Task: estimate the ML-r2SCAN+rVV10 with HSE06 band edges result for a tellurium-on-magnesium antisite (TeMg) in MgTe (magnesium telluride) [F-43m] (remark: further charges may be stable).
Answer: transition level ε(+1/0) measured down from the CBM 2.42 eV

Task: estimate the ML-DD-RSH-CAM result for an erbium atom occupying a cadmium lattice site (ErCd) in ordered Mg0.25Cd0.75S [P-43m] (remark: further charges may be stable; 4f levels left out).
Answer: transition level ε(+1/0) measured down from the CBM 0.15 eV